Approximate values from a learned model for known or invented materials (not calculations):

## Al(111) on CaWO4(001) (scheelite structure)
ML-r2SCAN+rVV10 with HSE06 band edges results
electron injection barrier: 0.8 eV

## TiAl(101)/BeO(11−20) (wurtzite type)
ML-r2SCAN+rVV10 with HSE06 band edges results
electron injection barrier: 4.7 eV

## Mo(110) on CaSnO3(001) (orthorhombic perovskite structure)
ML-r2SCAN+rVV10 with HSE06 band edges results
electron injection barrier: 0.2 eV

## Fe(110)/AlPO4(10−12) (berlinite type)
ML-r2SCAN+rVV10 with HSE06 band edges results
electron injection barrier: 2.9 eV

## Ni(111)/Zr-terminated CaZrO3(010) (orthorhombic perovskite type)
ML-r2SCAN+rVV10 with HSE06 band edges results
electron injection barrier: 2.5 eV

## Ba(110)/Sn-terminated CaSnO3(010) (orthorhombic perovskite type)
ML-r2SCAN+rVV10 with HSE06 band edges results
electron injection barrier: 0.2 eV

## CuZn(110)/MgWO4(−111) (wolframite type)
ML-r2SCAN+rVV10 with HSE06 band edges results
electron injection barrier: 0.7 eV

## Cu(001)/CaSnO3(001) (orthorhombic perovskite type)
ML-r2SCAN+rVV10 with HSE06 band edges results
electron injection barrier: 0.8 eV

## Y(0001) on In2O3(11−20) (corundum structure)
ML-r2SCAN+rVV10 with HSE06 band edges results
electron injection barrier: -0.7 eV

## RuAl(110) on YAlO3(010) (orthorhombic perovskite structure)
ML-r2SCAN+rVV10 with HSE06 band edges results
electron injection barrier: 3.9 eV

## Pt(111)/LiTaO3(11−20) (lithium niobate type)
ML-r2SCAN+rVV10 with HSE06 band edges results
electron injection barrier: 2.1 eV

## Rh(001)/Al2O3(100) (β-gallia structure)
ML-r2SCAN+rVV10 with HSE06 band edges results
electron injection barrier: 2.9 eV

## Pb(111) on C(001) (diamond structure)
ML-r2SCAN+rVV10 with HSE06 band edges results
electron injection barrier: 4.4 eV

## Ag(001)/Nb2O5(111) (B-type pentoxide type)
ML-r2SCAN+rVV10 with HSE06 band edges results
electron injection barrier: 0.5 eV

## TiAl(101)/ZnF2(100) (rutile type)
ML-r2SCAN+rVV10 with HSE06 band edges results
electron injection barrier: 1.1 eV

## Nb(110)/LaInO3(001) (orthorhombic perovskite type)
ML-r2SCAN+rVV10 with HSE06 band edges results
electron injection barrier: 0.7 eV